1. RbCl (100) [Fm-3m] grown on BAs (110) [F-43m]: ML-r2SCAN+rVV10 with HSE06 band edges valence band offset of RbCl with respect to BAs -1.65 eV
2. CaS (100) [Fm-3m] grown on LaOF (100) [P4/nmm], lattice match 3: ML-r2SCAN+rVV10 with HSE06 band edges valence band offset of CaS with respect to LaOF 1.88 eV